Learned estimates of DFT results for real and hypothetical materials:

We ran ML-r2SCAN shifted to the HSE06 gap on rhombohedral V2Zn2MgO8 (space group No. 148) and found that its refractive index at 589 nm (across c) is 2.1.

When tetragonal TcCs2I2Cl4 (space group No. 139) is calculated with ML-r2SCAN+rVV10 shifted to the HSE06 gap, the refractive index at 589 nm (across c) is 2.1.

When tetragonal KP2O5F (space group No. 123) is calculated with ML-r2SCAN shifted to the HSE06 gap+SOC, the refractive index at 589 nm (across c) is 1.5.

We ran ML-r2SCAN shifted to the HSE06 gap on tetragonal YbK2P4O12 (space group No. 82) and found that its refractive index at 589 nm (across c) is 1.6.

When LiZn2BS4 (space group I-42m) is calculated with ML-r2SCAN shifted to the HSE06 gap, the refractive index at 589 nm (across c) is 2.3.

We ran ML-r2SCAN shifted to the HSE06 gap on tetragonal YbRb2P4O12 (space group No. 82) and found that its refractive index at 589 nm (across c) is 1.6.

When trigonal Bi2Sr2Ra (space group No. 164) is calculated with ML-r2SCAN+rVV10 shifted to the HSE06 gap, the refractive index at 589 nm (across c) is 3.8.

When trigonal GaTlBa2K4Se2O12 (space group No. 156) is calculated with ML-r2SCAN shifted to the HSE06 gap, the refractive index at 589 nm (across c) is 1.8.

We ran ML-r2SCAN+rVV10 shifted to the HSE06 gap on Cs2AgAuI6 (space group I4/mmm) and found that its refractive index at 589 nm (across c) is 1.23.

We ran ML-r2SCAN shifted to the HSE06 gap on trigonal VCdAsO6 (space group No. 163) and found that its refractive index at 589 nm (across c) is 2.6.

When tetragonal SnBeAg2Se4 (space group No. 82) is calculated with ML-r2SCAN+rVV10 shifted to the HSE06 gap, the refractive index at 589 nm (across c) is 3.2.

We ran ML-r2SCAN+U shifted to the HSE06 gap on rhombohedral CaMnS2O8 (space group No. 148) and found that its refractive index at 589 nm (across c) is 1.7.

We ran ML-r2SCAN+rVV10 shifted to the HSE06 gap on rhombohedral SnCuLi2Br6 (space group No. 146) and found that its refractive index at 589 nm (across c) is 2.1.

We ran ML-r2SCAN+U shifted to the HSE06 gap on trigonal SnScMnF6 (space group No. 149) and found that its refractive index at 589 nm (across c) is 1.7.

We ran ML-r2SCAN+rVV10 shifted to the HSE06 gap on rhombohedral CuCsF2 (space group No. 166) and found that its refractive index at 589 nm (across c) is 1.5.

When rhombohedral Au3AgS2 (space group No. 166) is calculated with ML-r2SCAN shifted to the HSE06 gap+SOC, the refractive index at 589 nm (across c) is 3.3.